Approximate values from a learned model for possibly hypothetical materials.

At the ML-r²SCAN and HSE06 level, As1 Cu1 La7 Lu2 O13 (#1) shows a R (below E_g) of 0.135.
According to ML-r²SCAN, As1 Ba2 O3 P1 (#62) has a R (below E_g) of 0.115.
According to ML-HSE06, CrFeW2O8 (P-1) has a R (below E_g) of 0.169.
At the ML-HSE06 level, Ag2TiO3 (silver titanate) (#36) shows a R (below E_g) of 0.130.